hexagonal Ni5Sn3 [P63/mcm, hexagonal] is characterized by an ML-estimated lattice constant of 7.0 Å.